Estimated by a model fitted to DFT

Crystal & Space group & System & Functional & Remark & Result \\
\hline
HfZrO$_4$ & No. 7 & defect pair of Re incorporated on the Hf sublattice and a Zr-site vacancy, chemically ordered alloy & ML-estimated HSE06 hybrid DFT & - & binding energy for neutral pair from neutral constituents (energy cost of separating the pair) 5.34 eV \\
diamond cubic Si & No. 227 & defect pair of the Cl interstitial and the Co interstitial & ML-predicted HSE06 hybrid DFT & - & binding energy for (Cl$_\text{i}$-Co$_\text{i}$)[+] from Cl$_\text{i}$[0] + Co$_\text{i}$[+] (energy cost of separating the pair) 0.5 eV \\
4H-SiC & No. 186 & defect pair of Ge incorporated on the C sublattice and S incorporated on the C sublattice & ML-estimated HSE06 hybrid DFT & - & binding energy for (Ge$_\text{C}$-S$_\text{C}$)[2+] from Ge$_\text{C}$[0] + S$_\text{C}$[2+] (energy cost of separating the pair) -0.06 eV \\
zincblende GaAs & - & defect pair of B incorporated on the Ga sublattice and the vanadium interstitial & surrogate HSE06 hybrid DFT & - & binding energy for Fermi energy at mid-gap (energy cost of separating the pair) 0.19 eV \\
corundum (Al$_2$O$_3$) & - & defect pair of antisite O on the Al sublattice and the Ni interstitial & ML-predicted HSE06 hybrid DFT & shallow levels aren't counted & E$_{CBM}$ - E(2+/3+) 6.46 eV \\
monoclinic ZrO$_2$ & - & defect pair of Li incorporated on the Zr sublattice and P incorporated on the O sublattice & ML-estimated HSE06 hybrid DFT & shallow levels aren't counted & E(2−/0) - E$_{VBM}$ 3.46 eV \\
wurtzite AlN & - & defect pair of K incorporated on the Al sublattice and Si incorporated on the Al sublattice & estimated HSE06 hybrid DFT & - & binding energy for (K$_\text{Al}$-Si$_\text{Al}$)[−] from K$_\text{Al}$[2−] + Si$_\text{Al}$[+] (energy cost of separating the pair) 1.31 eV \\
Ga2O3 & C2/m & Ni migration by the interstitial mechanism, β-phase, charge 0 & ML-r2SCAN meta-GGA & - & migration barrier 0.27 eV \\
zincblende SiGe & No. 216 & defect pair of the K interstitial and the O interstitial, chemically ordered alloy & ML-HSE06 hybrid DFT & - & binding energy for (K$_\text{i}$-O$_\text{i}$)[+] from K$_\text{i}$[+] + O$_\text{i}$[0] (energy cost of separating the pair) 0.35 eV \\
bixbyite In$_2$O$_3$ & No. 206 & defect pair of C incorporated on the O sublattice and an O self-interstitial & ML-estimated HSE06 hybrid DFT & - & binding energy for neutral pair from neutral constituents (energy cost of separating the pair) 3.83 eV \\
MgO & Fm-3m & P migration by the vacancy mechanism, rock-salt, on O's site, paired with a vacancy of O, charge -1 & surrogate r2SCAN meta-GGA & - & migration barrier 4.93 eV \\
α-CaF$_2$ & - & defect pair of C incorporated on the F sublattice and Ga incorporated on the F sublattice & surrogate HSE06 hybrid DFT & shallow levels aren't counted & E(3−/2−) - E$_{VBM}$ 8.06 eV \\
ordered crystalline InGaZnO$_4$ & No. 10 & As interstitial migration, q = +5 & surrogate HSE06 hybrid DFT & - & migration barrier 1.95 eV \\
ferroelectric orthorhombic HfO$_2$ & - & defect pair of antisite Hf on the O sublattice and Li incorporated on the Hf sublattice & ML-predicted HSE06 hybrid DFT & shallow levels aren't counted & E(3−/2−) - E$_{VBM}$ 4.6 eV \\
hexagonal La$_2$O$_3$ & No. 164 & Zr interstitial migration, q = 0 & surrogate r2SCAN meta-GGA & - & migration barrier 1.44 eV \\
2H-MoS$_2$ & No. 194 & defect pair of Y incorporated on the Mo sublattice and the C interstitial & ML-HSE06 hybrid DFT & - & binding energy for Fermi energy at mid-gap (energy cost of separating the pair) 1.69 eV \\